Estimates for ideal, clean interfaces

Ti3AlN (110) with a TaO2 (110) overlayer was studied in ML-estimated r²SCAN+rVV10, where its work of separation equals 3.49 J m⁻².
TbTe (100) with a Fe2B (001) overlayer was studied in ML-estimated r²SCAN+rVV10, where its work of separation equals 2.3 J m⁻².
RbErO2 (0001) with a CuRhO2 (10-14) overlayer was studied in ML-estimated r²SCAN+rVV10, where its work of separation equals 0.76 J m⁻².
Rh (110) with a Ti5Si4 (001) overlayer was studied in ML-estimated r²SCAN+rVV10, where its work of separation equals 5.31 J m⁻².
P-3m1 Co2AlSi2(0001) on Cmcm La3TaO7(110) was studied in ML-estimated r²SCAN+rVV10 (remark: this method failed a lab check: work of separation), where its work of separation equals 1.54 J m⁻².
MgCl2 (0001) with a La2BiO2 (101) overlayer was studied in ML-estimated r²SCAN+rVV10 (remark: this method failed a lab check: work of separation), where its work of separation equals 0.39 J m⁻².
SrF2 (111) with a MgTiO3 (10-14) overlayer was studied in ML-estimated r²SCAN+rVV10, where its work of separation equals 0.97 J m⁻².
Within ML-estimated r²SCAN+rVV10, NbTe2 (10-1) with an Ir (111) overlayer is found to have a work of separation of 1.74 J m⁻².
Within ML-estimated r²SCAN+rVV10, P4/mmm CoPt(001) on P63/mmc NiAs(10-11) is found to have a work of separation of 4.26 J m⁻².
Within ML-estimated r²SCAN+rVV10, ZnAl2S4 (110) with a PdGa (110) overlayer (remark: this method failed a lab check: work of separation) is found to have a work of separation of 1.08 J m⁻².
Within ML-estimated r²SCAN+rVV10, Nb4AlC3 (0001) with a Mo2C (010) overlayer is found to have a work of separation of 4.82 J m⁻².
Cu3Au (111) with a Pd3S (001) overlayer was studied in ML-estimated r²SCAN+rVV10, where its work of separation equals 2.33 J m⁻².
TiO2 (112) [I41/amd] with a Cu3NbSe4 (100) overlayer was studied in ML-estimated r²SCAN+rVV10, where its work of separation equals 0.5 J m⁻².
Fm-3m BaF2(111) on P-3m1 SnS2(0001) was studied in ML-estimated r²SCAN+rVV10, where its work of separation equals 0.24 J m⁻².
Within ML-estimated r²SCAN+rVV10, I4/mmm TaNi2(001) on Fm-3m Au(100) is found to have a work of separation of 3.31 J m⁻².
K2Te (111) with a Pd2Ge (11-21) overlayer was studied in ML-estimated r²SCAN+rVV10 (remark: this method failed a lab check: work of separation), where its work of separation equals 0.57 J m⁻².